Estimates, from a fitted model

Columns: ML-estimated volume modulus [gigapascals]; ML-estimated melting point [K]
SmGaO3 is 185 2000
MnMg4 is 47.2 940
LaCo2Ge1.61P0.39 (No. 139) is 111 1700
NiNb2 is 203 1800
CrHSe2 is 43.0 1000
LaMn4 (No. 127) is 69 1300
Rb3NiO (No. 221) is 18.1 780
Pt5Rh4 is 275 1900
Yb2Si17 is 93 1300
magnesium metastannate is 163 2200
PrGdO3 (C2/m) is 140 2400
CuAsCa2 is 49.6 1300
K3TaYb4O10 is 105 2100
MnGe(OH)6 is 64 740
BaReClO4 is 28.9 1100
PrSiGe is 80 1500
Ir0.4Sn0.6O2 (No. 136) is 223 1800
SrC2Se2N2 is 23.6 750
LaSeCl is 62 1600